Neural-network predictions (not first-principles results).

At the ML-DFT (r2SCAN) level, a (213̄0)-oriented surface of AlZr₃N₂ (P6₃/mmc) shows an adsorption energy of F by r2SCAN of -2.8 eV.
At the ML-RPBE level, a (111)-oriented surface of SrMgRhGe₂ (P1) shows an adsorption energy of N by RPBE of 0.3 eV.
According to ML-DFT (r2SCAN), a (010)-oriented surface of Cu₂AgZn₈ (C2/m) has an adsorption energy of F by r2SCAN of -0.8 eV.
At the ML-DFT (r2SCAN) level, a (1̄11)-oriented surface of Ni₇MgIr₈ (P1̄) shows an adsorption energy of H2O by r2SCAN of -0.8 eV.